- Ti0.55Al0.45O1.775 glass: ML-r²SCAN+rVV10 (remark: a learned potential made the glass) density ρ 3.64 g/cc
- In16Mg6Se59Te19 glass: ML-r²SCAN+rVV10 (remark: a learned potential made the glass) density ρ 5.11 g/cc